{"formula": "a-Al-Zn-O (cation ratio Al:Zn = 82:18)", "xc": "ML-r²SCAN+rVV10", "remark": "a learned potential made the glass", "formation energy [eV/atom]": -3.0}
{"formula": "BeAu–InGaAs2(001) interface", "xc": "ML-r²SCAN", "interface energy [J/m²]": 0.7}
{"formula": "Li3Ti7Ir7Cu3Ga3Sb4", "sg": "R3, rhombohedral", "case": "(21-31) surface plane", "xc": "ML-r²SCAN", "surface energy [J/m²]": 1.7}
{"formula": "K2Bi2US6", "sg": "C2/m, monoclinic", "xc": "ML-r²SCAN+rVV10", "bulk modulus [GPa]": 32}